Source of all values: a machine-learned model estimating the named method's output, not calculations or measurements. Some random noise has been added.

ML-estimated HSE06 puts the E_b (neutral defects, > 0 is attractive) for the hafnium-tellurium pair (Hf_Ga–Te_P) in GaP at about 0.49 eV.
In this work, the complex binding energy (neutral pair from neutral constituents, positive if bound) for the Mo-Ge pair (Mo(Ga)–Ge(Ga)) in gallium arsenide GaAs at the ML-estimated HSE06 level is 0.13 eV.
The ML-estimated HSE06 data give the binding energy (neutral pair relative to its separate neutral parts, positive if bound) for one Au atom adsorbed on the sheet paired with an adsorbed W atom at nearest-neighbour distance in single-layer tungsten disulfide as about 1.66 eV.
The ML-estimated HSE06 number for the pairing energy (positive = bound) for neutral defects of the (C_S–Bi_S) defect complex in 2H-tungsten(IV) sulfide (P63/mmc, hexagonal) is 0.62 eV.
We report the ML-estimated HSE06 binding energy (positive if they attract) (between neutral defects) for the (Ge$_\text{Mo}$ + Mo$_\text{i}$) complex in 2H-MoS$_2$ as 2.7 eV.
